compound; symmetry; system; theory; result
CuSn5 intermetallic; P4/mmm, No. 123; -; ML-r²SCAN; daylight transmission at 10 nm thickness 14 %
CuTlGeSe4 (001) surface; I-4, No. 82; from the bulk band edges; ML-HSE; conduction band minimum below the vacuum level 4.5 eV